The following values are all machine-learning estimates of the named functional's results, rather than calculations or measurements. Some random noise has been added.

Using estimated r2SCAN meta-GGA, we find that the interfacial segregation energy (energy at the preferred interface site, taking the semiconductor interior as zero) for the Mg_Si substitutional defect placed at the RhSb-on-Si(001) interface (remark: an idealized interface) is about -3.0 eV.
Estimated r2SCAN meta-GGA puts the dopant segregation energy (positive if the dopant prefers the semiconductor interior to every interface site) for Nb$_{3}$Sn on Si(001) with a single Fe interstitial at the interface (remark: an idealized interface) at -2.7 eV.
For one N atom in place of a host Si atom at the interface between Ni and Si(001) (remark: an idealized interface), estimated r2SCAN meta-GGA gives the bulk-to-interface transfer energy (dopant energy at the best interface site minus that in the semiconductor) as about -2.7 eV.
With exchange and correlation described by estimated r2SCAN meta-GGA, the interface segregation energy (lowest-energy interface site minus semiconductor bulk site) for As substituting for Si where NbNi$_{3}$ meets SiGe(001) (remark: an idealized interface) is -0.7 eV.
Here the bulk-to-interface segregation energy for Ru at an interstitial site at the interface of Ge(001) with an overlayer of Sc$_{3}$Si$_{5}$ (remark: an idealized interface) is given by estimated r2SCAN meta-GGA as -3.2 eV.
